Estimated by a model fitted to DFT

{"compound": "m-ZrO2", "system": "In_{Zr}–Ca_{Zr} complex", "method": "ML-HSE06", "pairing energy (Ca_{Zr}⁰ + In_{Zr}¹⁻ -> (Ca_{Zr}–In_{Zr})¹⁻, > 0 is attractive) [eV]": 0.57}